Machine-learning estimates, not calculations

1. fcc Cu(100)/cubic Li2Se(111) stack: ML-r2SCAN+rVV10 (remark: this method failed a lab check: work of separation) work of separation W_sep 0.7 J m-2
2. D0a Cu3Al(100)/orthorhombic SrSn(010) stack: ML-r2SCAN+rVV10 work of separation W_sep 1.4 J m-2
3. cubic SrTiO3(100)/sulvanite-type Cu3VSe4(100) stack: ML-r2SCAN+rVV10 work of separation W_sep 1 J m-2
4. hexagonal Zr(0001)/cubic LaRh2(100) stack: ML-r2SCAN+rVV10 work of separation W_sep 3.9 J m-2
5. body-centered cubic Nb(100)/hexagonal MnTe(10-10) stack: ML-r2SCAN+rVV10 (remark: this method failed a lab check: work of separation) work of separation W_sep 2 J m-2
6. cubic LuPd(100)/cubic ZnTe(100) stack: ML-r2SCAN+rVV10 (remark: this method failed a lab check: work of separation) work of separation W_sep 1.8 J m-2
7. hexagonal MoSe2(0001)/tetragonal Cs2HgO2(101) stack: ML-r2SCAN+rVV10 work of separation W_sep 0.2 J m-2
8. film of Ba(110) on LaGaO3(120) (orthorhombic perovskite type): ML-r2SCAN+rVV10 (remark: this method failed a lab check: a work of adhesion's change between two substrates) work of separation W_sep 1.6 J m-2
9. orthorhombic Pd2B(010)/monoclinic TaSb2(001) stack: ML-r2SCAN+rVV10 work of separation W_sep 2.9 J m-2
10. Cmcm Pd3S(001) on I4/mmm TiAl3(112): ML-r2SCAN+rVV10 work of separation W_sep 3.1 J m-2
11. tetragonal Ta2Si(101)/bcc Cr(110) stack: ML-r2SCAN+rVV10 work of separation W_sep 4.1 J m-2
12. delafossite PtCoO2(01-12)/orthorhombic CaSO4(100) stack: ML-r2SCAN+rVV10 (remark: this method failed a lab check: work of separation) work of separation W_sep 0.9 J m-2
13. P63/mmc Ti3Al(0001) on P63/mmc Na3P(10-10): ML-r2SCAN+rVV10 (remark: this method failed a lab check: work of separation) work of separation W_sep 1.3 J m-2
14. 6H SiC(0001)A on P-3m1 Li2CeN2(0001): ML-r2SCAN+rVV10 work of separation W_sep 2.2 J m-2
15. orthorhombic NbB(010)/hexagonal WC(10-10) stack: ML-r2SCAN+rVV10 work of separation W_sep 5.4 J m-2
16. 413 MAX phase AlTi4N3(0001)/CrB-type NiB(110) stack: ML-r2SCAN+rVV10 work of separation W_sep 4.9 J m-2